Machine-learning estimates, not calculations

cubic Nb₃Ge(110)/rhombohedral CdCN₂(011̄2) junction by ML-r2SCAN+rVV10 (remark: this method failed a lab check: work of separation) → interfacial work of separation 2.13 J m⁻²
Sr(111)–TiSi₂(010) (C49 type) interface by ML-r2SCAN+rVV10 (remark: this method has passed no lab check, and failed one on pairs that react) → interfacial work of separation 1.81 J m⁻²
hexagonal WC(101̄1)/cubic PrMg(100) junction by ML-r2SCAN+rVV10 → interfacial work of separation 3.43 J m⁻²
tetragonal Mo₅Ge₃(100)/W(100) (Im3̄m) junction by ML-r2SCAN+rVV10 → interfacial work of separation 3.83 J m⁻²
Fm-3m ZrB12(100) on R-3m GeSb2Te4(0001) by ML-r2SCAN+rVV10 (remark: this method failed a lab check: work of separation) → interfacial work of separation 0.86 J m⁻²
R-3c LaCuO3(01-12) on Fm-3m MnSe(100) by ML-r2SCAN+rVV10 (remark: this method failed a lab check: work of separation) → interfacial work of separation 2.24 J m⁻²
cubic KZnF₃(100)/rhombohedral RbTmS₂(0001) junction by ML-r2SCAN+rVV10 → interfacial work of separation 0.39 J m⁻²
Pnma Pt3Ge2(101) on I41/a CaWO4(112) by ML-r2SCAN+rVV10 (remark: this method failed a lab check: work of separation) → interfacial work of separation 0.46 J m⁻²
F-43m CuI(100) on P4/nmm NdOBr(001) by ML-r2SCAN+rVV10 → interfacial work of separation 0.24 J m⁻²
rhombohedral SrSn₂As₂(0001)/cubic AuZn(111) junction by ML-r2SCAN+rVV10 → interfacial work of separation 1.13 J m⁻²
I4/mcm Pt3Ge(112) on P42/mnm SnO2(100) by ML-r2SCAN+rVV10 (remark: this method failed a lab check: work of separation) → interfacial work of separation 1.31 J m⁻²
cubic TiC(100)/rhombohedral SrCN₂(011̄2) junction by ML-r2SCAN+rVV10 (remark: this method failed a lab check: work of separation) → interfacial work of separation 0.77 J m⁻²
orthorhombic HfTe₅(010)/W(111) (Im3̄m) junction by ML-r2SCAN+rVV10 → interfacial work of separation 1.93 J m⁻²
P-31m Ta2N(0001) on P-3m1 BaMg2P2(0001) by ML-r2SCAN+rVV10 (remark: this method failed a lab check: work of separation) → interfacial work of separation 2.25 J m⁻²
cubic Ca(111)/hexagonal La(0001) junction by ML-r2SCAN+rVV10 → interfacial work of separation 1.39 J m⁻²
Ba(110)–C40-structured NbSi₂(112̄1) interface by ML-r2SCAN+rVV10 (remark: this method has passed no lab check, and failed one on pairs that react) → interfacial work of separation 1.85 J m⁻²
P4/mmm FePt(101) on Fm-3m Al(111) by ML-r2SCAN+rVV10 → interfacial work of separation 3.68 J m⁻²
P-3m1 NiTe2(0001) on Fd-3m Si(111) by ML-r2SCAN+rVV10 (remark: this method failed a lab check: work of separation) → interfacial work of separation 1.7 J m⁻²
cubic Mg₂Sn(110)/cubic KI(110) junction by ML-r2SCAN+rVV10 → interfacial work of separation 0.47 J m⁻²
monoclinic TaSb₂(201̄)/cubic ZrN(100) junction by ML-r2SCAN+rVV10 → interfacial work of separation 1.59 J m⁻²
cubic LaSe(100)/tetragonal TiAl₃(001) junction by ML-r2SCAN+rVV10 → interfacial work of separation 1.56 J m⁻²
Pnma IrGe(001) on I41/amd Mo2N(101) by ML-r2SCAN+rVV10 → interfacial work of separation 4.28 J m⁻²
orthorhombic PtF₄(100)/orthorhombic BaSiO₃(001) junction by ML-r2SCAN+rVV10 → interfacial work of separation 0.87 J m⁻²
orthorhombic Ga(100)/cubic Nb₃Te(111) junction by ML-r2SCAN+rVV10 → interfacial work of separation 3.33 J m⁻²